Machine-learning estimates, not calculations

formula	symmetry	system	method	result
monoclinic hafnia	P21/c	pair made of a Be-on-Hf substitution and an Y-on-Hf substitution (Be_Hf–Y_Hf)	ML-predicted HSE06	complex binding energy (Fermi energy at the conduction band edge, > 0 is attractive) -0.08 eV
m-zirconium dioxide	-	pair made of a Ba-on-Zr substitution and a Cl interstitial defect (Ba_Zr–Cl_i)	surrogate HSE06	complex binding energy ((Ba_Zr–Cl_i)⁻¹ formed from Ba_Zr⁻² + Cl_i⁺¹, > 0 is attractive) 1.14 eV
sapphire (aluminum oxide)	-	pair made of a Cr interstitial defect and a Li interstitial defect (Cr_i–Li_i)	estimated HSE06	complex binding energy ((Cr_i–Li_i)⁺³ formed from Cr_i⁺² + Li_i⁺¹, > 0 is attractive) -0.54 eV
gallium(III) nitride (GaN)	-	pair made of an As-on-N substitution and a Sr-on-Ga substitution (As_N–Sr_Ga)	ML-predicted HSE06	complex binding energy ((As_N–Sr_Ga)⁰ formed from As_N⁰ + Sr_Ga⁰, > 0 is attractive) 0.32 eV
quartz (silicon dioxide)	P3221	pair made of a F-on-O substitution and a Cu interstitial defect (F_O–Cu_i)	surrogate HSE06	complex binding energy ((F_O–Cu_i)⁺³ formed from F_O⁺¹ + Cu_i⁺², > 0 is attractive) -1.83 eV